Estimated by a model fitted to DFT

According to estimated HSE06, carbon on the oxygen site adjacent to manganese on the hafnium site in polar orthorhombic hafnium oxide in No. 29 has an E_bind (isolated defects minus complex) for (C_O–Mn_Hf)^{1-} formed from C_O^{0} + Mn_Hf^{1-} of 1.77 eV.

According to estimated HSE06, magnesium on the aluminum site adjacent to phosphorus on the oxygen site in α-alumina has an E_bind (isolated defects minus complex) for (Mg_Al–P_O)^{1+} formed from Mg_Al^{1-} + P_O^{2+} of 1.21 eV.